Surrogate-model predictions

1. zinc-blende ZnS, complex of Ca occupying one Zn site and the F_i defect at nearest-neighbour separation: ML-predicted HSE06 (remark: shallow levels aren't counted) thermodynamic 0/-1 level above the valence band 0.54 eV
2. BN (space group F-43m), Sn on B's site next to interstitial Co: ML-estimated HSE06 (remark: shallow levels aren't counted) transition level for 0/-2 relative to the VBM 5.76 eV
3. diamond cubic Si (space group Fd-3m), Au occupying one Si site next to the Pt-on-Si substitution: ML-HSE06 (remark: shallow levels aren't counted) +1/0 charge-state transition energy above the VBM 0.31 eV
4. cubic Y2O3 (space group Ia-3), Fe_i-H_i complex: ML-predicted HSE06 (remark: shallow levels aren't counted) (+1/0) level measured from the valence band maximum 3.14 eV
5. rutile SnO2 (space group P42/mnm), Ge on Sn's site next to Si on O's site: ML-HSE06 (remark: shallow levels aren't counted) transition level above valence band (+4/+2) 1.55 eV
6. beta-Ga2O3, Mo_Ga-Ga_i pair: surrogate HSE06 (remark: shallow levels aren't counted) +1/-1 thermodynamic level (from VBM) 4.15 eV
7. zinc-blende BAs, V_As-Co_i pair: ML-HSE06 (remark: shallow levels aren't counted) transition level for +1/0 relative to the VBM 0.37 eV
8. hexagonal La2O3, nearest-neighbor pair of yttrium substituting for lanthanum and substitutional tin on the lanthanum sublattice: ML-estimated HSE06 (remark: shallow levels aren't counted) transition level for -1/-3 relative to the VBM 4.83 eV
9. α-quartz SiO2 (space group P3221), Zn on the Si site next to a Cu atom at an interstitial site: ML-HSE06 (remark: shallow levels aren't counted) ε(0/-1) referenced to the valence band edge 2.52 eV
10. monoclinic ZrO2, nearest-neighbor pair of an extra, interstitial Zr atom and interstitial F: surrogate HSE06 (remark: shallow levels aren't counted) energy of the +1/0 transition above the valence band top 4.45 eV
11. monoclinic HfO2, N on the O sublattice next to the Sc_Hf substitutional defect: surrogate HSE06 (remark: shallow levels aren't counted) ε(+1/-2) referenced to the valence band edge 2.12 eV
12. wurtzite GaN (space group P63mc), Cd substituting for Ga next to Mo at a Ga site: estimated HSE06 (remark: shallow levels aren't counted) thermodynamic +2/+1 level above the valence band 1.24 eV
13. litharge-type SnO, extra C atom between lattice sites adjacent to a single Si atom replacing O: estimated HSE06 (remark: shallow levels aren't counted) transition level above valence band (+4/+2) 0.05 eV
14. anatase TiO2, S in place of one O atom next to a missing O atom: ML-HSE06 (remark: shallow levels aren't counted) transition level above valence band (+4/+2) 2.07 eV
15. α-quartz GeO2 (space group P3121), Ag occupying one Ge site and Fe at an interstitial site on neighbouring sites: surrogate HSE06 (remark: shallow levels aren't counted) 0/-1 thermodynamic level (from VBM) 3.05 eV
16. MgO (space group Fm-3m), V_O vacancy beside Zn on the Mg site: ML-HSE06 (remark: shallow levels aren't counted) position of the +1/0 level above the VBM 3.45 eV
17. zircon (ZrSiO4), Sr_Zr substitution beside As substituting for O: estimated HSE06 (remark: shallow levels aren't counted) transition level above valence band (0/-1) 2.62 eV
18. bixbyite In2O3 (space group Ia-3), P replacing an In atom paired with an O interstitial: ML-predicted HSE06 (remark: shallow levels aren't counted) transition level above valence band (+2/0) 1.71 eV
19. 4H-SiC, complex of substitutional lutetium on the silicon sublattice and phosphorus substituting for silicon: ML-estimated HSE06 (remark: shallow levels aren't counted) transition level above valence band (+1/0) 0.44 eV
20. C (space group Fd-3m), complex of Re substituting for C and interstitial H: ML-HSE06 (remark: shallow levels aren't counted) transition level above valence band (+2/+1) 2.32 eV
21. InGaZnO4 (space group P2/m), Al on Zn's site next to As on Zn's site, an ordered alloy: estimated HSE06 (remark: shallow levels aren't counted) transition level for +4/+3 relative to the VBM 1.4 eV
22. HfZrO4 (space group Pc), vacancy left by a missing Hf atom adjacent to Mn on the Hf sublattice, an ordered alloy: ML-HSE06 (remark: shallow levels aren't counted) transition level above valence band (+1/0) 1.03 eV
23. alpha-Al2O3 (space group R-3c), one Cu atom in an interstitial position directly beside one F atom in place of a host O atom: ML-estimated HSE06 (remark: shallow levels aren't counted) 0/-2 level relative to the VBM 7.57 eV
24. beta-Si3N4 (space group P63/m), C_N-Te_N pair: estimated HSE06 (remark: shallow levels aren't counted) transition level above valence band (+2/+1) 1 eV
25. w-AlN, Sn occupying one Al site as a nearest neighbour of Cl on the N sublattice: ML-predicted HSE06 (remark: shallow levels aren't counted) thermodynamic charge transition level (0/-1) from the valence band 5.12 eV
26. 2H-WSe2 (space group P63/mmc), Mn occupying one W site and a single Be atom replacing W side by side: ML-predicted HSE06 (remark: shallow levels aren't counted) transition level above valence band (0/-1) 0.29 eV
27. germanium, Sb replacing a Ge atom beside C at a Ge site: ML-predicted HSE06 (remark: shallow levels aren't counted) 0/-1 thermodynamic level (from VBM) 0.67 eV
28. sinoite (Si2N2O), B on Si's site next to I on N's site: ML-predicted HSE06 (remark: shallow levels aren't counted) ε(+1/-1) above the valence band maximum 4.48 eV
29. zinc-blende GaP, Zn_Ga-Co_i complex: estimated HSE06 (remark: shallow levels aren't counted) 0/-1 ionization level above the VBM 2.22 eV
30. hafnon, HfSiO4, complex of carbon replacing an oxygen atom and tin on the silicon site: ML-estimated HSE06 (remark: shallow levels aren't counted) +2/0 thermodynamic level (from VBM) 3.18 eV
31. zinc-blende InP, Ga on P's site next to P on In's site: ML-estimated HSE06 (remark: shallow levels aren't counted) +2/+1 thermodynamic level (from VBM) 0.3 eV
32. bixbyite Sc2O3, Si substituting for O beside substitutional C on the O sublattice: ML-estimated HSE06 (remark: shallow levels aren't counted) +4/+2 level relative to the VBM 2.46 eV